Crystal	Space group	System	Theory	Remark	Result
Mg$_{2}$Ge$_{2}$AsP$_{3}$	C2, No. 5	Al-for-Mg substitution ($\mathrm{Al_{Mg}}$), in the growth limit that most favours this defect	ML-r2SCAN with HSE06 band edges	further charges may be stable	formation energy ΔE$_{f}$ with the Fermi level at the center of the bandgap 0.5 eV
non-crystalline InSbTeSe (atomic ratio In:Sb:Te:Se = 16:34:23:27)	-	-	ML-HSE	a learned potential made the glass	estimated E$_{g}$ (without band tails) 1.5 eV
PdSr$_{2}$KO$_{4}$F	I4/mcm, No. 140	-	ML-r²SCAN	without LO-TO splitting	highest Γ-point phonon frequency 668 cm⁻¹
CrZnTe2	R3m, rhombohedral	-	ML-r²SCAN	-	ΔH$_{f}$ -0.4 eV/atom
MnS$_{2}$	R3m, No. 160	Bi-for-S substitution ($\mathrm{Bi_{S}}$)	ML-r2SCAN+rVV10 with HSE06 band edges	further charges may be stable	(1+/0) CTL above the VBM 0.4 eV
AlInN$_{2}$(110) [Pmc2$_{1}$] [wurtzite (10-10)] covered by PtSn(10-10) [P6$_{3}$/mmc]	-	-	ML-r2SCAN+rVV10 with HSE06 band edges	this method failed a lab check	electron Schottky barrier 0.5 eV
WZn$_{3}$Cu$_{4}$O$_{8}$	R-3m, No. 166	-	ML-HSE	-	estimated bandgap 1.8 eV
Si$_{3}$Ti/a-ZrO$_{2}$	-	-	ML-r²SCAN	a learned potential made the glass	work of separation W$_{sep}$ without relaxation 1.9 J/m2
non-crystalline Si–Al–Sc–O–N (20.9 at.% Si, 11.6 at.% Al, 4.9 at.% Sc, 55.2 at.% O and 7.5 at.% N)	-	-	ML-r²SCAN	a learned potential made the glass	estimated band gap (tail states included) 3.6 eV
gallium antimonide (001)/scandium trialuminide interface	-	-	ML-r2SCAN with HSE06 band edges	this method failed a lab check	electron Schottky barrier 0.3 eV
(001) LiFrO surface	Pnma, No. 62	from the bulk band edges	ML-r²SCAN	-	IP 2.1 eV
single-layer MoSSe (Se side down) in contact with thallium(0001)	-	-	ML-r2SCAN+rVV10 with HSE06 band edges	this method failed a lab check	electron Schottky barrier 0.5 eV
non-crystalline Si–Ta–La–O–N (21.4 at.% Si, 10.2 at.% Ta, 3.5 at.% La, 47.3 at.% O and 17.5 at.% N)	-	-	ML-r²SCAN	a learned potential made the glass	formation energy E$_{f}$ -2.4 eV/atom
BaSi$_{4}$O$_{8}$	R3m, No. 160	-	ML-r2SCAN+U and HSE06	-	high-frequency dielectric constant 2.8
amorphous Sc68Zr32 oxide	-	-	ML-r2SCAN+rVV10	a learned potential made the glass	ΔE$_{f}$ -3.7 eV/atom
MgIn2S4	P4122	-	ML-r2SCAN and r2SCAN+rVV10	-	static k value 11
SrCuSeF	P4/nmm	O on F's site	ML-r2SCAN with HSE06 band edges	further charges may be stable	acceptor ionization energy (0/1-) 0.1 eV
(10-11) Ti$_{2}$SrO$_{6}$ surface	P-31m, No. 162	-	ML-r²SCAN	-	surface energy per unit area 0.5 J/m2
InAlAs$_{2}$(001)/Ta$_{2}$Se interface	-	-	ML-r²SCAN	-	interfacial energy σ 0.3 J/m2
(10-1) CaGeO$_{3}$ surface	C2/c, No. 15	-	ML-r²SCAN	-	IP 7.2 eV
ZnBe2Si3N6	Cm	-	ML-r2SCAN, quasi-harmonic to first order	-	r²SCAN orientation-averaged coefficient of linear thermal expansion at room temperature 4 10⁻⁶/K
PtGa$_{6}$Mg	C2/c, No. 15	-	ML-r²SCAN	-	elastic shear modulus 23 GPa
P63/mmc Mg(10-10) on Fm-3m Cu(110), fit 3	-	-	ML-r2SCAN+rVV10	this method failed a lab check	work of separation 2.5 J/m2
P63/mmc MoS2(0001) on R-3m MgAl2Se4(0001)	-	-	ML-r2SCAN+rVV10 with HSE06 band edges	-	ΔE$_{v}$ (film relative to the substrate) -0.3 eV